Estimates for ideal, clean interfaces

P6/mmm FeSn(0001) grown on Pm-3m MgAg(111) by estimated r²SCAN+rVV10 -> ideal work of separation 2.1 J/m^2
P63/mmc V2AlC(0001) on Fm-3m Co2MnGe(110) by estimated r²SCAN+rVV10 -> ideal work of separation 5.15 J/m^2
R-3c InF3(0001) on Fm-3m SrCl2(111) by estimated r²SCAN+rVV10 -> ideal work of separation 0.38 J/m^2
Pnnm FeP₂(010) grown on Fm-3m Na₂Te(110) by estimated r²SCAN+rVV10 -> ideal work of separation 0.54 J/m^2
Pm-3m SrHg(100) grown on F-43m HfPdSn(100) by estimated r²SCAN+rVV10 (remark: this method failed a lab check: work of separation) -> ideal work of separation 1.87 J/m^2
P6₃/mmc Ti₂AlC(0001) grown on P6₃/mmc GaS(0001) by estimated r²SCAN+rVV10 (remark: this method failed a lab check: work of separation) -> ideal work of separation 1.83 J/m^2
R-3m Ti8C5(01-12) on P21/m ZrTe3(001) by estimated r²SCAN+rVV10 -> ideal work of separation 1.89 J/m^2
Pnna BiTaO₄(110) grown on Pnna BiNbO₄(110) by estimated r²SCAN+rVV10 -> ideal work of separation 1.82 J/m^2
I4/mmm In(110) grown on P3₁21 BaZnO₂(01-12) by estimated r²SCAN+rVV10 (remark: this method failed a lab check: work of separation) -> ideal work of separation 0.89 J/m^2
P-3m1 Sb₂Te(0001) grown on P4/mmm TiAl(101) by estimated r²SCAN+rVV10 -> ideal work of separation 1.29 J/m^2
Cmcm Nb₂B₃(010) grown on Im-3m Na(110) by estimated r²SCAN+rVV10 -> ideal work of separation 1.32 J/m^2
Mo(110) on VC(001) (rock salt structure) by estimated r²SCAN+rVV10 (remark: this method has passed no lab check, and failed one on pairs that react) -> ideal work of separation 4.14 J/m^2
P-3m1 BaMg2Sb2(0001) on P63/mmc InSe(0001) by estimated r²SCAN+rVV10 -> ideal work of separation 0.33 J/m^2
F-43m AlP(110) grown on R-3m LiCoO₂(10-14) by estimated r²SCAN+rVV10 -> ideal work of separation 1.19 J/m^2
P6₃/mmc Ta₂GaC(0001) grown on P6₃/mmc Ti₃Al(20-21) by estimated r²SCAN+rVV10 -> ideal work of separation 4.86 J/m^2
P-6m2 WC(10-10) grown on P4₂/mnm MgF₂(100) by estimated r²SCAN+rVV10 (remark: this method failed a lab check: work of separation) -> ideal work of separation 0.48 J/m^2
P4/nmm TaMoN(001) grown on P4/mmm TiAlN₂(110) [rock salt (100)] by estimated r²SCAN+rVV10 -> ideal work of separation 3.05 J/m^2
Pt(111)/Li₃PO₄(010) (lithiophosphate type) interface by estimated r²SCAN+rVV10 (remark: this method failed a lab check: a work of adhesion's change between two substrates) -> ideal work of separation 0.75 J/m^2
Cmme Pb₂OClF(010) grown on P-4m2 InGaAs₂(001) [zincblende (100)] by estimated r²SCAN+rVV10 -> ideal work of separation 0.48 J/m^2
P6/mmm ScB₂(10-11) grown on Pm-3m VTc(100) by estimated r²SCAN+rVV10 -> ideal work of separation 4.65 J/m^2
P6/mmm LaCu2(0001) on F-43m SiC(100) by estimated r²SCAN+rVV10 (remark: this method failed a lab check: work of separation) -> ideal work of separation 4.21 J/m^2
P2₁/c TaON(100) grown on Fm-3m KI(100) by estimated r²SCAN+rVV10 -> ideal work of separation 0.61 J/m^2
Sb(0001)/AlF₃(11−20) (rhombohedral trifluoride type) interface by estimated r²SCAN+rVV10 (remark: this method failed a lab check: a work of adhesion's change between two substrates) -> ideal work of separation 0.23 J/m^2
Pm-3m MgAu(111) grown on P-3m1 AgScSe₂(0001) by estimated r²SCAN+rVV10 (remark: this method failed a lab check: work of separation) -> ideal work of separation 1.75 J/m^2
Fm-3m Au(100) on P63/mmc SrIn2P2(0001) by estimated r²SCAN+rVV10 (remark: this method failed a lab check: work of separation) -> ideal work of separation 2.35 J/m^2
Im-3m Ta(110) grown on P6/mmm ZrB₂(11-20) by estimated r²SCAN+rVV10 -> ideal work of separation 4.78 J/m^2
Im-3m Na(100) on R-3m RbLaO2(10-14) by estimated r²SCAN+rVV10 (remark: this method failed a lab check: work of separation) -> ideal work of separation 0.26 J/m^2
Ir(111) on NbC(110) (rock salt structure) by estimated r²SCAN+rVV10 (remark: this method has passed no lab check, and failed one on pairs that react) -> ideal work of separation 4.89 J/m^2
Au(001)/Mg-terminated KMgF₃(001) (cubic perovskite type) interface by estimated r²SCAN+rVV10 (remark: this method failed a lab check: a work of adhesion's change between two substrates) -> ideal work of separation 0.52 J/m^2
P6₃/mmc CrSb(0001) grown on Im-3m K(111) by estimated r²SCAN+rVV10 -> ideal work of separation 1.13 J/m^2
Pnma HfSi(110) grown on P6/mmm TiB₂(0001) by estimated r²SCAN+rVV10 -> ideal work of separation 4.13 J/m^2
Pm-3m LaSn₃(100) grown on F-43m YNiBi(100) by estimated r²SCAN+rVV10 (remark: this method failed a lab check: work of separation) -> ideal work of separation 2.12 J/m^2